Learned estimates of DFT results

amorphous germanium-arsenic-sulfur (51 at.% Ge, 19 at.% As and 30 at.% S) / ML-r2SCAN+rVV10 (remark: a learned potential made the glass) / E_form: -0.04 eV per atom
a-Ge-W-Si-Ti-O (cation ratio Ge:W:Si:Ti = 32:30:28:10) / ML-r2SCAN+rVV10 (remark: a learned potential made the glass) / E_form: -2.31 eV per atom
amorphous Ni59Hf34B7 / ML-r2SCAN meta-GGA (remark: a learned potential made the glass) / E_form: -0.36 eV per atom
a-Ti-Hf-Ba-O (cation ratio Ti:Hf:Ba = 47:38:15) / ML-r2SCAN+rVV10 (remark: a learned potential made the glass) / E_form: -3.51 eV per atom
a-Al-Ti-Te-O (cation ratio Al:Ti:Te = 49:36:15) / ML-r2SCAN+rVV10 (remark: a learned potential made the glass) / E_form: -2.91 eV per atom
a-Li-Ta-O (cation ratio Li:Ta = 70:30) / ML-r2SCAN+rVV10 (remark: a learned potential made the glass) / E_form: -2.70 eV per atom
amorphous Hf57Ni20Si17Ba6 oxide / ML-r2SCAN+rVV10 (remark: a learned potential made the glass) / E_form: -3.32 eV per atom
amorphous silicon-carbon-oxygen-hydrogen (75 at.% Si, 12 at.% C, 4 at.% O and 9 at.% H, mass density 2.226 g cm⁻³) / ML-r2SCAN+rVV10 (remark: a learned potential made the glass) / E_form: 0.08 eV per atom